These calculated values have been blurred a little, so none is exact.

For the energy of segregation to the interface from within Si0.5Ge0.5 of tellurium substituted for germanium or silicon at the interface of Si0.5Ge0.5 grown on Si(111) (0.65·10¹⁴ at./cm²) (remark: the alloy is an ordered stand-in), approximate DFT (r2SCAN) yields about -0.04 eV.
The metastable (4+/3+) defect level below the bottom of the conduction band obtained with approximate hybrid DFT (HSE06) for N on O's site next to Y on Hf's site in HfSiO4 (I41/amd) (remark: N_O–Y_Hf(+4) may not be converged; the host may rearrange around N_O–Y_Hf(+4)) is 5.74 eV.
With approximate hybrid DFT (HSE06), the metastable (+/0) defect level below the bottom of the conduction band for Sn replacing In adjacent to an In-site vacancy in bixbyite In2O3 (Ia-3, No. 206) (remark: the host may rearrange around Sn_In–v_In(+1)) is 0.47 eV.
What does approximate r2SCAN+rVV10 give for the energy per unit area to separate the interface into unrelaxed slabs of an AuAl2(111) contact to ML MoTe2? 0.3 J m⁻².
